tetragonal SrCaIr₂Si₂ (P4mm, no. 99)
functional: ML-r²SCAN+rVV10
longitudinal sound speed: 3.98 km/s

CaGa2O4 (P21/c), Sb on Ga's site, in the growth that favours it most
functional: ML-r²SCAN with HSE06 band edges
remark: further charges may be stable
formation energy with Fermi level at valence band top (charge +1): -1.01 eV

orthorhombic MgZn₃O₄ (Pmn2₁, no. 31)
functional: ML-r2SCAN
vibrational free energy (1000 K): -227 meV/atom

orthorhombic NbW₅ (Cmmm, no. 65)
functional: ML-r2SCAN
resistivity times mean free path along worst axis: 10.5 ×10⁻¹⁶ Ω m²

rhombohedral LiLa₂Al₆VNi₁₄ (R3̄m, no. 166)
functional: ML-r2SCAN
mean interband ε2 from 800 to 2500 nm: 48.6

cubic Y₂Pd₂O₇ (Fd3̄m, no. 227)
functional: ML-DD-r²SCANH with spin-orbit coupling
excess of the least direct gap over the band gap by DD-r2SCANH: 0.288 eV

monoclinic Mg₆ScVO₈ (P2₁/c, no. 14)
functional: ML-r²SCAN+U
distance to the next valence band of its spin: 0.009 eV

C24H22Au2CoN6O2 (P-1)
functional: ML-r²SCAN+rVV10
hole density of states mass: 11.1 m_e